A fitted model's guesses for materials that may not exist:

As2 Co1 Zr6 in P-62m by ML-DFT-r2SCAN => minimum plasma frequency 2.11 eV
Cr5 Os1 V6 in Pmmm by ML-DFT-r2SCAN => minimum plasma frequency 4.69 eV
Y6ZnGa in Immm by ML-DFT-r2SCAN => minimum plasma frequency 1.61 eV
As1 In1 S2 in R-3m by ML-r2SCAN+rVV10 => minimum plasma frequency 0.56 eV
In1 N1 Ti1 Zr1 in P-3m1 by ML-DFT-r2SCAN => minimum plasma frequency 2.13 eV
Ca1 Co1 Si1 in P4/nmm by ML-DFT-r2SCAN => minimum plasma frequency 3.45 eV
Pt1 Rh1 Ru2 Sc4 in Imm2 by ML-DFT-r2SCAN => minimum plasma frequency 4.95 eV
Co3 Fe8 Mn1 in R3m by ML-DFT-r2SCAN => minimum plasma frequency 5.30 eV
Al7 Au6 Y2 in Pmm2 by ML-DFT-r2SCAN => minimum plasma frequency 2.44 eV
Nb4Al3Cr3IrOs in P4/mmm by ML-DFT-r2SCAN => minimum plasma frequency 1.84 eV
Co4 Ti3 Zn1 in R-3m by ML-DFT-r2SCAN => minimum plasma frequency 2.81 eV
Au6 Ga3 Pu2 Zn2 in P63/mmc by ML-DFT-r2SCAN => minimum plasma frequency 2.40 eV
Ga5 Sc3 in I4/mmm by ML-DFT-r2SCAN => minimum plasma frequency 3.63 eV
O8 Ru1 Zr3 in R-3m by ML-r2SCAN+rVV10 => minimum plasma frequency 0.34 eV
Y8Sn3Te4Se in R-3m by ML-r2SCAN+rVV10 => minimum plasma frequency 3.15 eV
Au2 In1 Sr8 in C2/m by ML-DFT-r2SCAN => minimum plasma frequency 1.68 eV
Al1 C1 Ta3 in Cmcm by ML-DFT-r2SCAN => minimum plasma frequency 2.56 eV
Ca2 Cu1 N1 Zn1 in P4/mmm by ML-DFT-r2SCAN => minimum plasma frequency 3.66 eV
V3 Y2 Zn3 in Amm2 by ML-DFT-r2SCAN => minimum plasma frequency 1.27 eV
Au2 Ga1 In1 in P21/m by ML-DFT-r2SCAN => minimum plasma frequency 6.21 eV
As1 Ge6 P2 in Cmcm by ML-DFT-r2SCAN => minimum plasma frequency 1.65 eV
Ba2CoNiSi in P4/mmm by ML-DFT-r2SCAN => minimum plasma frequency 1.24 eV
Si1 Tc4 Y1 in Cmcm by ML-r2SCAN+rVV10 => minimum plasma frequency 2.67 eV
C5 Pr6 Sn5 Tb9 in Fmmm by ML-DFT-r2SCAN => minimum plasma frequency 1.47 eV
Ca2 Ni1 Ru1 Sn4 in Amm2 by ML-DFT-r2SCAN => minimum plasma frequency 3.17 eV
MgAl3GaNi2Pt5 in Cmc21 by ML-DFT-r2SCAN => minimum plasma frequency 3.19 eV
Al11 Cu2 Mn1 Ni1 Y1 in Pm by ML-DFT-r2SCAN => minimum plasma frequency 2.38 eV
Ge1 Mg8 Pd4 Sn3 in Imm2 by ML-DFT-r2SCAN => minimum plasma frequency 3.10 eV
Ge1 Ir2 Pd1 in Pmc21 by ML-DFT-r2SCAN => minimum plasma frequency 2.37 eV
Pt1 Sc1 Se1 in P-62m by ML-DFT-r2SCAN => minimum plasma frequency 1.81 eV
As5 Mn1 Sc4 in P4/mmm by ML-DFT-r2SCAN => minimum plasma frequency 2.16 eV
In9 Mg11 Ru4 in Cmmm by ML-DFT-r2SCAN => minimum plasma frequency 2.47 eV